Machine-learning estimates, not calculations

According to ML-predicted HSE06, a fluorine-for-oxygen substitution adjacent to sodium at an interstitial site in monoclinic hafnium oxide has a binding energy (positive if they attract) (F_O(+1) + Na_i(+1) → F_O–Na_i(+2)) of -0.17 eV. According to surrogate HSE06, Bi migration by the interstitial mechanism in SiC (space group F-43m) (3C, charge 0) has a migration barrier of 1.83 eV. At the ML-predicted HSE06 level, a silver-for-aluminum substitution adjacent to a magnesium-for-aluminum substitution in wurtzite aluminum nitride (space group P6_3mc) shows a binding energy (positive if they attract) (Ag_Al(+1) + Mg_Al(0) → Ag_Al–Mg_Al(+1)) of 0.25 eV.